Surrogate-model predictions for possibly hypothetical materials (not first-principles results):

Task: estimate the ML-r2SCAN result for CaTi<sub>2</sub>HgRu<sub>2</sub>O<sub>11</sub> [P1, no. 1].
Answer: predicted band gap 0.63 eV

Task: estimate the ML-r²SCAN+rVV10 result for amorphous Si62Zr28Ta10 oxynitride with 47% N (remark: a learned potential made the glass).
Answer: formation energy -2.19 eV/atom

Task: estimate the ML-r²SCAN+rVV10 result for amorphous Si45Al42Ge13 oxide (remark: a learned potential made the glass).
Answer: formation energy -2.85 eV/atom

Task: estimate the ML-r²SCAN+rVV10 result for melt-quenched amorphous Ga<sub>13</sub>In<sub>11</sub>Se<sub>76</sub> (at.%) (remark: a learned potential made the glass).
Answer: formation energy -0.30 eV/atom

Task: estimate the ML-r²SCAN+U+rVV10 result for NH<sub>4</sub>Li(HCO<sub>2</sub>)Br<sub>2</sub> [C2/c, no. 15].
Answer: predicted band gap 3.78 eV

Task: estimate the ML-r2SCAN result for Lu<sub>2</sub>CaO<sub>4</sub> [I4/mmm, no. 139].
Answer: predicted band gap 2.89 eV

Task: estimate the ML-HSE06 result for N<sub>O</sub> in PtSi<sub>2</sub>O<sub>6</sub> [P4<sub>2</sub>/mnm, no. 136] (remark: further charges may be stable).
Answer: transition level above valence band (+1/0) 0.03 eV

Q: What does ML-r2SCAN give for Ra2BaNb2O8 [C2/c]?
A: The static dielectric constant is 14.7.

Task: estimate the ML-r²SCAN+rVV10 with HSE06 band edges result for vanadium on the As site in SbAsO<sub>3</sub> [P2<sub>1</sub>/c, no. 14] (remark: further charges may be stable).
Answer: transition level above valence band (+1/0) 1.97 eV

Task: estimate the ML-r2SCAN result for Y2Co5Ge4 [Cm].
Answer: bulk modulus 118 GPa

Task: estimate the ML-r2SCAN result for β-Ga<sub>2</sub>O<sub>3</sub>(100) covered by Fe.
Answer: interface energy 3.57 J/m²

Q: What does ML-r²SCAN and r²SCAN+rVV10 give for Ge<sub>7</sub>TiS<sub>16</sub> [P-42<sub>1</sub>c, no. 114]?
A: The electronic permittivity is 5.37.